| crystal | space group | case | method | result |
|---|---|---|---|---|
| Ag₄Zn₂MnGeO₈ | I4̄2m | - | ML-r2SCAN+U | elastic constant C44 23 GPa |
| Al₂PtZr₂ | P4/mbm | - | ML-r²SCAN | DOS(EF) 0.33 per eV per atom |
| Sc₃InN₄ | P4̄2₁m | - | ML-r²SCAN | hole-polaron mass m_pol 0.8 m_e |
| RaCa2FeSi2O8 | P-3 | - | ML-r²SCAN | hole mass parallel to the c-axis 17 m_e |
| Al₂Gd₃Si₄ | C2/m | - | ML-r²SCAN | imaginary part of the interband dielectric function at 0.5 eV 55 |
| Ba₈Sb₃PCl₄ | R3̄m | - | ML-r2SCAN+rVV10 | V/N 39 A^3/atom |
| VSb₄P₄Pd₁₆Pt₇ | I4/mmm | - | ML-r²SCAN | volume-normalized absorption cross section of a small nanosphere in water (700–1350 nm) 4.1 μm²/μm³ |
| Au₁₂Zr₂HfY | Ama2 | - | ML-r²SCAN | worst-axis resistivity scaling figure of merit ρ0 × λ 27 ×10⁻¹⁶ Ω m² |
| Cu15Zn4Ni | P4/mmm | - | ML-r²SCAN | DOS(EF) 0.30 per eV per atom |
| IrAg₂Zn₁₈Ta₃ | P4̄m2 | - | ML-r²SCAN | plasma frequency along the direction where it is highest 3.8 eV |
| AuNiV₃ | I4mm | - | ML-r²SCAN | reflectance (λ = 550 nm) 59 % |
| C₁₂H₂₁F₂BaO₃S | P2₁ | - | ML-r2SCAN+rVV10 | atomisation energy per atom 4.5 eV per atom |
| TaPdBO₆ | Pna2₁ | absolute temperature 300 K | ML-r²SCAN | lattice thermal conductivity of a polycrystal with 100 nm grains 7 W/m·K |
| Ba3Ag4Ti2 | C2/m | - | ML-r²SCAN | ρ0λ along the best axis 29 ×10⁻¹⁶ Ω m² |
| ThZnO2 | P-1 | - | ML-r2SCAN+U+rVV10 | calculated density 8.6 g cm⁻³ |
| GaBiTeO₆ | P3̄1c | absolute temperature 300 K | ML-r²SCAN | anharmonic linewidth/frequency (heat-capacity-weighted, %) 1.5 |